- amorphous Zn33In26W23Sn18 oxide: ML-r²SCAN with HSE06's shift (remark: a learned potential made the glass; this method failed a lab check) estimated optical band gap Eg from the Tauc plot 3.47 eV
- amorphous Si33P32Sn21Al14 oxide: ML-r²SCAN with HSE06's shift (remark: a learned potential made the glass; this method failed a lab check) estimated optical band gap Eg from the Tauc plot 4.73 eV
- amorphous Hf46Ta40Si14 oxide: ML-r²SCAN with HSE06's shift (remark: a learned potential made the glass; this method failed a lab check) estimated optical band gap Eg from the Tauc plot 4.97 eV
- amorphous B50Ca50 oxide: ML-r²SCAN with HSE06's shift (remark: a learned potential made the glass; this method failed a lab check) estimated optical band gap Eg from the Tauc plot 6.38 eV
- a-Se-Ge-Te (30 at.% Ge and 10 at.% Te, balance Se): ML-r²SCAN with HSE06's shift (remark: a learned potential made the glass; this method failed a lab check) estimated optical band gap Eg from the Tauc plot 1.40 eV
- amorphous As33Se67: ML-r²SCAN with HSE06's shift (remark: a learned potential made the glass; this method failed a lab check) estimated optical band gap Eg from the Tauc plot 1.56 eV
- a-Ge0.37In0.27Sn0.26W0.1O1.96: ML-r²SCAN with HSE06's shift (remark: a learned potential made the glass; this method failed a lab check) estimated optical band gap Eg from the Tauc plot 3.36 eV
- a-Y0.37Ge0.32Zr0.2Ti0.11O1.81: ML-r²SCAN with HSE06's shift (remark: a learned potential made the glass; this method failed a lab check) estimated optical band gap Eg from the Tauc plot 4.70 eV